According to ML-r2SCAN+rVV10, rhombohedral CoAlSi2Te6 (space group R3) has an effective mass of holes of 0.9 mₑ.

According to ML-r2SCAN+rVV10, tetragonal Cs5AuI4 (space group I4/m) has an effective mass of holes of 3 mₑ.

At the ML-HSE06 with spin-orbit coupling where it matters, averaged at 300 K level, tetragonal ordered Cd0.25Zn0.75Te (space group I-42m) (carriers: both) shows an average hole effective mass (HSE06) of 0.5 mₑ.

According to ML-DFT-r2SCAN, Dy4B15As3O33 (space group Pmmm) has an effective mass of holes of 6 mₑ.

At the ML-DFT-r2SCAN level, Sr2ZrF8 (space group I4/mmm) shows an effective mass of holes of 7 mₑ.

According to ML-r2SCAN+rVV10, monoclinic Ca(IO3)2 (space group P21) has an effective mass of holes of 6 mₑ.

According to ML-DFT-r2SCAN, monoclinic K4La6Po3IrO11 (space group Cc) has an effective mass of holes of 2.2 mₑ.

At the ML-r2SCAN+rVV10 level, orthorhombic MoW2Se3S3 (space group Amm2) shows an effective mass of holes of 0.9 mₑ.

According to ML-DFT-r2SCAN, monoclinic ordered Na1.5Li0.5SiO3 (space group C2/m) has an effective mass of holes of 4 mₑ.

At the ML-DFT-r2SCAN level, monoclinic CaGaNbO5 (space group C2/c) shows an effective mass of holes of 3.0 mₑ.

At the ML-r2SCAN+rVV10 level, orthorhombic NaLi2(NH2)3 (space group Cmcm) shows an effective mass of holes of 2.2 mₑ.

According to ML-r2SCAN+rVV10, triclinic CsGd10C4I18 (space group P-1) has an effective mass of holes of 8 mₑ.

At the ML-r2SCAN+rVV10 level, trigonal TlCdYBr6 (space group P-31c) shows an effective mass of holes of 0.9 mₑ.

At the ML-r2SCAN+rVV10 level, monoclinic LuIBrCl (space group P21/c) shows an effective mass of holes of 1.8 mₑ.

At the ML-DFT-HSE06 level, triclinic Ba10Cu5O17 (space group P-1) shows an effective mass of holes of 4 mₑ.

According to ML-r2SCAN+rVV10, monoclinic Tl2TcBr4Cl2 (space group C2/m) has an effective mass of holes of 1.9 mₑ.

At the ML-DFT-r2SCAN level, monoclinic Sr5MnN5 (space group C2/m) shows an effective mass of holes of 1.9 mₑ.

According to ML-DFT-r2SCAN, trigonal SrFeMoO6 (space group P312) has an effective mass of holes of 4 mₑ.

At the ML-DFT-r2SCAN level, Ga3O4F (space group C2/m) shows an effective mass of holes of 4 mₑ.

At the ML-DFT-r2SCAN level, triclinic Ca2ScNbO6 (space group P-1) shows an effective mass of holes of 4 mₑ.

At the ML-DFT-r2SCAN level, tetragonal Ca3LaTl3Ag3F21 (space group P42nm) shows an effective mass of holes of 11 mₑ.

At the ML-r2SCAN+U level, Sc2TiO5 (space group Cmcm) shows an effective mass of holes of 1.8 mₑ.

According to ML-r2SCAN+rVV10, monoclinic LiPb2LaSe4 (space group P2/m) has an effective mass of holes of 0.4 mₑ.

According to ML-r2SCAN+rVV10, LiCuSnTe2 (space group Pnma) has an effective mass of holes of 0.6 mₑ.